LaPuIrO6 (P-31c) was studied in ML-r2SCAN, where its F_vib(50 K) equals 58.1 meV per atom.
bismuth tantalum oxide (Bi3TaO7) (P-1) was studied in ML-r2SCAN, where its F_vib(50 K) equals 51.9 meV per atom.
Within ML-r2SCAN, chalcopyrite BeSnP2 is found to have a F_vib(50 K) of 56.7 meV per atom.
Within ML-r2SCAN+rVV10, In3PS3 (Cm) is found to have a F_vib(50 K) of 35.1 meV per atom.
C9H13ClN2O6 (P2_1) was studied in ML-r2SCAN+rVV10, where its F_vib(50 K) equals 203.3 meV per atom.
Within ML-r2SCAN, Ca3In2Ge3O12 garnet is found to have a F_vib(50 K) of 68.3 meV per atom.
Within ML-r2SCAN, Rb3Nb3O6(BO3)2 (P31m) is found to have a F_vib(50 K) of 74.9 meV per atom.
Cs3Y2Br9 (R-3c) was studied in ML-r2SCAN+rVV10, where its F_vib(50 K) equals 14.3 meV per atom.
Y2SiO5 (Pnma) was studied in ML-r2SCAN, where its F_vib(50 K) equals 75.9 meV per atom.
Zr2Au (I4/mmm) was studied in ML-r2SCAN, where its F_vib(50 K) equals 22.0 meV per atom.
Zn2In3Ga2Ag3Te8As2 (P-4m2) was studied in ML-r2SCAN+rVV10, where its F_vib(50 K) equals 20.3 meV per atom.
Within ML-r2SCAN+U, barium nickel tin oxide (BaNi2Sn2O7) (I4/mmm) is found to have a F_vib(50 K) of 60.0 meV per atom.
Within ML-r2SCAN, beryllium arsenide (Ia-3) is found to have a F_vib(50 K) of 61.6 meV per atom.
Within ML-r2SCAN+U, Dy2Co(SO4)2(MoO3)2 (P-1) is found to have a F_vib(50 K) of 81.0 meV per atom.
CsHf6O11N (C2/c) was studied in ML-r2SCAN, where its F_vib(50 K) equals 64.2 meV per atom.
Within ML-r2SCAN, Al3Zn2Mo3 intermetallic (Pmna) is found to have a F_vib(50 K) of 41.1 meV per atom.
Within ML-r2SCAN+rVV10, SrSc2PoTe5Se (R-3m) is found to have a F_vib(50 K) of 19.8 meV per atom.
Within ML-r2SCAN, strontium titanium vanadium oxide (SrTiV2O8) (I-4m2) is found to have a F_vib(50 K) of 71.6 meV per atom.
LaPt2B2C (I4/mmm) was studied in ML-r2SCAN, where its F_vib(50 K) equals 59.4 meV per atom.
LaCu4Y intermetallic (F-43m) was studied in ML-r2SCAN, where its F_vib(50 K) equals 21.7 meV per atom.
BaLuAg2AsO8 (I41/a) was studied in ML-r2SCAN, where its F_vib(50 K) equals 60.2 meV per atom.
Within ML-r2SCAN, Fe(SeO3)F (P2_1/c) is found to have a F_vib(50 K) of 65.6 meV per atom.
sulvanite-type copper tantalum telluride was studied in ML-r2SCAN+rVV10, where its F_vib(50 K) equals 23.4 meV per atom.
Within ML-r2SCAN, cadmium titanium oxide (CdTi3O7) (Pnma) is found to have a F_vib(50 K) of 69.9 meV per atom.
Within ML-r2SCAN, barium cobalt nitride (Ba2CoN2) (I4/mmm) is found to have a F_vib(50 K) of 39.4 meV per atom.
palladium(II) selenide (P4_2/mmc) was studied in ML-r2SCAN, where its F_vib(50 K) equals 29.9 meV per atom.
Within ML-r2SCAN+rVV10, In(NO3)(OH)2 (P2_1) is found to have a F_vib(50 K) of 142.4 meV per atom.
scandium indium sulfide (Sc3InS6) (C2/c) was studied in ML-r2SCAN, where its F_vib(50 K) equals 39.1 meV per atom.
Within ML-r2SCAN+U, BaVTeO6 (P4_2nm) is found to have a F_vib(50 K) of 68.1 meV per atom.
Within ML-r2SCAN+rVV10, rubidium magnesium chloride (P6_3/mmc) is found to have a F_vib(50 K) of 27.8 meV per atom.
sodium tetraselenophosphate (R3c) was studied in ML-r2SCAN+rVV10, where its F_vib(50 K) equals 28.6 meV per atom.
Ba2Ag2AsN (R-3) was studied in ML-r2SCAN+rVV10, where its F_vib(50 K) equals 24.4 meV per atom.